# Approximate values from a learned model

tetragonal MgAgF4 (I4/mcm) / ML-r2SCAN + SOC / spin-splitting strength α in the conduction band 0.0000 eV Å
CaAlF5 (Immm) / ML-r2SCAN + SOC / spin-splitting strength α in the conduction band 0.0000 eV Å
monoclinic GaCs3N2 (P2_1/c) / ML-r2SCAN + SOC / spin-splitting strength α in the conduction band 0.0000 eV Å
TlSr2O3I (P4/nmm) / ML-r2SCAN + SOC / spin-splitting strength α in the conduction band 0.0000 eV Å
monoclinic LiGeClF2 (P2_1/m) / ML-r2SCAN + SOC / spin-splitting strength α in the conduction band 0.0000 eV Å
Rb2PtI4Br2 (I4/mmm) / ML-r2SCAN + SOC / spin-splitting strength α in the conduction band 0.0000 eV Å
tetragonal SnK4GeF12 (P4/n) / ML-r2SCAN + SOC / spin-splitting strength α in the conduction band 0.0000 eV Å
monoclinic Rh2TiZrSb2 (Pm) / ML-r2SCAN + SOC / spin-splitting strength α in the conduction band 0.0691 eV Å
monoclinic CdAg2BaF6 (C2/m) / ML-r2SCAN + SOC / spin-splitting strength α in the conduction band 0.0000 eV Å
tetragonal PdRuZr2Sb2 (I-42d) / ML-r2SCAN + SOC / spin-splitting strength α in the conduction band 0.0705 eV Å
trigonal Hg2SrCs3F9 (P-3m1) / ML-r2SCAN + SOC / spin-splitting strength α in the conduction band 0.0000 eV Å
monoclinic C6H2Sn2SeF (P2_1/c) / ML-r2SCAN + SOC / spin-splitting strength α in the conduction band 0.0000 eV Å
tetragonal Pa2SrK2O7 (I4/mmm) / ML-r2SCAN + SOC / spin-splitting strength α in the conduction band 0.0000 eV Å
monoclinic USr2I2Br6 (P2/m) / ML-r2SCAN + SOC / spin-splitting strength α in the conduction band 0.0000 eV Å
monoclinic GeTiF6 (C2/m) / ML-r2SCAN + SOC / spin-splitting strength α in the conduction band 0.0000 eV Å
monoclinic Mo2Ga6Ti3O18 (C2/c) / ML-r2SCAN + SOC / spin-splitting strength α in the conduction band 0.0000 eV Å